Crystal & Space group & System & Functional & Remark & Result \\
\hline
film of 1:2 ordered perovskite Ba3MgNb2O9(10-12) on cubic GaAs(110) & - & - & ML-r2SCAN+rVV10 with HSE06 band edges & - & valence band offset (Ba3MgNb2O9 relative to GaAs) -3.48 eV \\
TaNb5Ir2 & P-4m2, #115 & - & ML-DFT-r2SCAN & - & estimated band gap 0.00 eV \\
Pt(111) on MoB(110) (α-MoB structure) & - & - & ML-r2SCAN+rVV10 & this method failed a lab check & interface separation energy 4.23 J/m² \\
Mg4Ti5MoO16 (11-2) & P1, #1 & from the bulk band edges & ML-DFT-r2SCAN & - & E_vac − E_VBM 5.54 eV \\
SrV2O6 & Fddd, #70 & - & ML-DFT-HSE06 & - & estimated band gap 4.37 eV \\
KTh2Se6 (011) & Immm, #71 & - & ML-r2SCAN+rVV10 & - & work function φ 4.86 eV \\
K40LiAg7As16 & Pca21, #29 & - & ML-r2SCAN+rVV10 & - & hole mass 7.2 mₑ \\
Si1−xGex (x = 0.4375)/Si1−xGex (x = 0.53125) heterostructure on Si(001) & - & - & ML-HSE06+SOC & this method failed a lab check & valence band offset (Si0.5625Ge0.4375 relative to Si0.46875Ge0.53125) -0.10 eV \\